Formula, Symmetry, System, Theory, Remark, Result
K3TbCl6, P21/c, -, ML-r²SCAN, -, volume 31 Å³/atom
Ag3Rb2K3Ge3S10, C2/m, -, ML-r2SCAN with spin–orbit coupling, -, r2SCAN gap with the coupling 2.3 eV
Sn2RhMg, Cmcm, -, ML-r²SCAN, -, resistivity times mean free path 20 ×10⁻¹⁶ Ω m²
Tl4BiS2, Cmcm, -, ML-r2SCAN+rVV10, -, mean interband ε2 from 800 to 2500 nm 10
Al2Ga3SnB4Rh10, I4mm, -, ML-r²SCAN, -, Young's modulus 239 GPa
AgPt2Cu, R-3m, -, ML-r²SCAN, -, absorption of a small sphere in water (400 to 700 nm) 19 μm²/μm³
MnU2O2Pt3, I4/mmm, -, ML-r²SCAN, -, magnetisation 0.36 T
CoIn3, Pnma, -, ML-r²SCAN, -, Poisson ratio 0.30
La4Al2O9, P21/c, "interstitial H, in the growth that favours it most", ML-r2SCAN with HSE06 band edges, further charges may be stable, formation energy with Fermi level at valence band top (charge -1) 5.1 eV
SeBaP2O8, C2/m, -, ML-r²SCAN, -, widest phonon gap 185 cm-1
Sn2PtCoTa2, I-42d, -, ML-r²SCAN, -, largest shear d 13 pC/N
RbGaSe2O6, C2/m, -, ML-r2SCAN shifted to the HSE06 gap, -, birefringence at long wavelengths 0.13
Al3CuPd2La3 (10-10), P-62m, -, ML-r²SCAN, -, tensile surface stress averaged over directions 1.1 N/m
Zn2PtSc, Cmcm, -, ML-r²SCAN, -, reflectance (633 nm) 57 %
Rh2Ga2HfLa, Fdd2, -, ML-r²SCAN, -, interband ε2 (1.25 eV) 26
TiCa6O8, Fm-3m, at 300 K, ML-r2SCAN+U, -, median speed (heat carriers) 4.4 km/s
Cr2InMnO6, Cc, at 300 K, ML-r2SCAN+U, -, four phonon percent of heat carrying phonons scattering 3.6
C6H2N3Br3, P2_1, -, ML-r2SCAN+rVV10, -, volume 15 Å³/atom
Cu2YLaSi2, P-3m1, -, ML-r²SCAN, -, lowest plasmon 14 eV
Sc3Si5/diamond(111), -, -, ML-r2SCAN with HSE06 band edges, this method failed a lab check, hole barrier 1.2 eV
Cu4Rh5Zn, P4/mmm, -, ML-r²SCAN, -, least unscreened plasma energy over polarisations 4.6 eV
ordered Ba0.25Ca0.75TiO3, P6_3/mcm, -, ML-r²SCAN, -, net moment 0.00 μB/atom
ordered NaIn0.5Ga0.5S2, I-4, -, ML-r2SCAN+rVV10, -, electron density of states mass 0.3 m_e
SrSnO3(010) [Pnma] on an AgYTe2(100) [P-42_1m] substrate, -, -, ML-r2SCAN+rVV10, -, shortest distance across 2.1 Å